Output of a DFT surrogate:

With ML-r2SCAN, we obtain for Cr2Pd9N (space group P4/mmm) a crystal density of 10.6 g/cc. Calculations on Cs4NaPu3O12 (space group Im-3m) with ML-r2SCAN yield a splitting between the top valence band and the next same-spin band of 0.135 eV.